Estimates, from a fitted model

Columns: ML-estimated bandgap [eV]; ML-estimated thermal conductivity κ [W/(m K)]
Bi25FeSe39 = 0.44, 0.88
Ca0.02VCu2.98S4 = 1.38, 4.48
TlSb3F10 = 4.81, 0.70
I-42d AgAl0.96Sc0.04Te2 = 2.22, 1.03
Na2SiAs2 = 1.56, 2.13
Cr2Mo(PbO2)6 = 2.42, 1.04
Pnma CaWO3 = 0.61, 4.59
Bi0.8Tb0.2Br3 = 2.60, 0.335
CoNi0.25Pd0.75O3 = 0.75, 6.8
CaMg1.5Sr0.5N2 = 2.88, 4.42
Ba3Mn7O15 = 1.72, 2.34
Te0.82Se0.18 = 0.53, 1.29
SrAg2GeSe4 = 1.38, 0.51
SiB18As4 = 2.99, 38.8
Ba3Dy2Se5F2 = 2.52, 1.30
La3LuS6 = 2.11, 1.35